Ga3Si23Te5S69 glass (at.%) by ML-r²SCAN+rVV10 (remark: a learned potential made the glass) → density 2.24 g/cm³
(Bi2O3)0.435(MgO)0.387(Sc2O3)0.177 glass by ML-r²SCAN+rVV10 (remark: a learned potential made the glass) → density 6.79 g/cm³
Fe85Mg4B11 glass (at.%) by ML-DFT-r2SCAN (remark: a learned potential made the glass) → density 7.17 g/cm³
Ni63Si9B16P12 glass (at.%) by ML-DFT-r2SCAN (remark: a learned potential made the glass) → density 7.29 g/cm³